Neural-network predictions for materials that may not exist (not simulated directly):

With an ML model of a dielectric-dependent hybrid with spin–orbit coupling, we obtain for the potassium niobate/lead zirconate interface (substrate: NdScO3(001)) (remark: this method failed a lab check) a hole barrier from the first layer into the second of -0.72 eV. Calculations on the bismuth scandate/Ba0.5Pb0.5TiO3 interface (substrate: KTaO3(001)) with an ML model of a dielectric-dependent hybrid with spin–orbit coupling (remark: this method failed a lab check) yield a hole barrier from the first layer into the second of 0.04 eV. With an ML model of a dielectric-dependent hybrid with spin–orbit coupling, we obtain for the Ba0.5Sr0.5Zr0.25Hf0.75O3/sodium antimonate interface (substrate: BiInO3(001)) (remark: this method failed a lab check) a hole barrier from the first layer into the second of -0.05 eV. Calculations on the Ba0.5Pb0.5Hf0.25Ti0.75O3/Sr0.5Pb0.5SnO3 interface (substrate: LaYO3(001)) with an ML model of a dielectric-dependent hybrid with spin–orbit coupling (remark: this method failed a lab check) yield a hole barrier from the first layer into the second of 0.25 eV. With an ML model of a dielectric-dependent hybrid with spin–orbit coupling, we obtain for the β-In0.25Ga1.75O3/β-AlGaO3 interface (substrate: β-Al0.5In0.25Ga1.25O3(010)) (remark: this method failed a lab check) a hole barrier from the first layer into the second of -0.04 eV. With an ML model of a dielectric-dependent hybrid with spin–orbit coupling, we obtain for the calcium titanate/YLuO3 interface (substrate: LaGaO3(001)) (remark: this method failed a lab check) a hole barrier from the first layer into the second of -0.49 eV. Calculations on the Sr0.5Pb0.5Hf0.5Ge0.5O3/sodium antimonate interface (substrate: NaSbO3(001)) with an ML model of a dielectric-dependent hybrid with spin–orbit coupling (remark: this method failed a lab check) yield a hole barrier from the first layer into the second of 1.88 eV. Calculations on the La0.5Bi0.5Ga0.5Sc0.5O3/lanthanum scandate interface (substrate: Ba0.5Sr0.5ZrO3(001)) with an ML model of a dielectric-dependent hybrid with spin–orbit coupling (remark: this method failed a lab check) yield a hole barrier from the first layer into the second of 0.57 eV. With an ML model of a dielectric-dependent hybrid with spin–orbit coupling, we obtain for the LaLu0.75Y0.25O3/lanthanum scandate interface (substrate: BaSn0.5Ti0.5O3(001)) (remark: this method failed a lab check) a hole barrier from the first layer into the second of 0.40 eV. Calculations on the CaSn0.75Ge0.25O3/potassium niobate interface (substrate: NaTa0.25Nb0.75O3(001)) with an ML model of a dielectric-dependent hybrid with spin–orbit coupling (remark: this method failed a lab check) yield a hole barrier from the first layer into the second of -0.57 eV. Calculations on the β-Ga2O3/β-Al1.5In0.5O3 interface (substrate: β-In0.25Ga1.75O3(001)) with an ML model of a dielectric-dependent hybrid with spin–orbit coupling (remark: this method failed a lab check) yield a hole barrier from the first layer into the second of 0.33 eV. Calculations on the LaAl0.75Sc0.25O3/silver antimonate interface (substrate: AgTaO3(001)) with an ML model of a dielectric-dependent hybrid with spin–orbit coupling (remark: this method failed a lab check) yield a hole barrier from the first layer into the second of -0.64 eV. Calculations on the β-Al0.5In0.5GaO3/β-Al0.5Ga1.5O3 interface (substrate: β-Al0.75In0.5Ga0.75O3(010)) with an ML model of a dielectric-dependent hybrid with spin–orbit coupling (remark: this method failed a lab check) yield a hole barrier from the first layer into the second of 0.08 eV. With an ML model of a dielectric-dependent hybrid with spin–orbit coupling, we obtain for β-Al1.5In0.5O3/β-Al1.25In0.5Ga0.25O3 on β-In0.25Ga1.75O3(010) (remark: this method failed a lab check) a hole barrier from the first layer into the second of -0.08 eV. With an ML model of a dielectric-dependent hybrid with spin–orbit coupling, we obtain for the K0.5Ag0.5NbO3/sodium antimonate interface (substrate: KNb0.25Sb0.75O3(001)) (remark: this method failed a lab check) a hole barrier from the first layer into the second of 0.99 eV. With an ML model of a dielectric-dependent hybrid with spin–orbit coupling, we obtain for K0.5Na0.5TaO3/PbSnO3 on SrTiO3(001) (remark: this method failed a lab check) a hole barrier from the first layer into the second of -0.78 eV.